Estimated by a model fitted to DFT

## SiC (space group F-43m), Ca diffusing interstitially, 3C, charge state +2
ML-r2SCAN results
migration barrier: 2.03 eV

## Sc2O3 (space group Ia-3), diffusion of Sc-site Mn via Sc vacancies, bixbyite, charge state -2
ML-predicted HSE06 results
migration barrier: 2.63 eV

## ZrO2 (space group P42/nmc), Ni migration by the interstitial mechanism, tetragonal, charge 0
surrogate HSE06 results
migration barrier: 1.31 eV

## ZnSe (space group F-43m), As migration by the interstitial mechanism, zinc-blende, charge -1
ML-estimated HSE06 results
migration barrier: 0.69 eV

## GeO2 (space group P3121), Al diffusing interstitially, α-quartz, charge state -1
surrogate r2SCAN results
migration barrier: 1.74 eV

## ZnO (space group P63mc), N diffusing interstitially, wurtzite, charge state +3
ML-estimated r2SCAN results
migration barrier: 1.55 eV

## Al2O3 (space group C2/m), Y diffusing interstitially, θ-phase, charge state +3
estimated HSE06 results
migration barrier: 1.4 eV

## ZrSiO4 (space group I41/amd), La diffusing interstitially, zircon-type, charge state +3
surrogate r2SCAN results
migration barrier: 1.31 eV

## BAs (space group F-43m), Sr migration by the vacancy mechanism, zinc-blende, on B's site, paired with a vacancy of B, charge +2
ML-predicted HSE06 results
migration barrier: 3.86 eV

## Y3Al5O12 (space group Ia-3d), Fe diffusing interstitially, garnet, charge state 0
estimated r2SCAN results
migration barrier: 0.48 eV

## BN (space group P63/mmc), Br diffusing interstitially, hexagonal, charge state +3
ML-HSE06 results
migration barrier: 0.68 eV

## GaP (space group F-43m), La diffusing interstitially, zinc-blende, charge state +3
surrogate HSE06 results
migration barrier: 1.89 eV